Estimated by a model fitted to DFT

## CrB(111)/Sr<sub>2</sub>PdO<sub>3</sub>(101) stack
surrogate r2SCAN+rVV10 results
remark: this method failed a lab check: work of separation
W<sub>sep</sub>: 0.98 J m-2

## Ba(110) on InTaO4(010) (wolframite structure)
surrogate r2SCAN+rVV10 results
remark: this method failed a lab check: a work of adhesion's change between two substrates
W<sub>sep</sub>: 2.25 J m-2

## Ibam Ba2ZnAs2(010) on F-43m YPtSb(100)
surrogate r2SCAN+rVV10 results
W<sub>sep</sub>: 1.3 J m-2

## TaNi<sub>2</sub>(110)/SrHg(100) stack
surrogate r2SCAN+rVV10 results
W<sub>sep</sub>: 2.39 J m-2

## Au(111)/Yb(100) stack
surrogate r2SCAN+rVV10 results
W<sub>sep</sub>: 2.79 J m-2

## TiC(100)/RuSe<sub>2</sub>(100) stack
surrogate r2SCAN+rVV10 results
remark: this method failed a lab check: work of separation
W<sub>sep</sub>: 0.92 J m-2

## Imm2 Cu2GeTe3(121) on Pm-3m TaIr3(111)
surrogate r2SCAN+rVV10 results
W<sub>sep</sub>: 2.53 J m-2

## AlGaAs<sub>2</sub>(112) [zincblende (110)]/TiO<sub>2</sub>(112) (I4<sub>1</sub>/amd) stack
surrogate r2SCAN+rVV10 results
W<sub>sep</sub>: 0.61 J m-2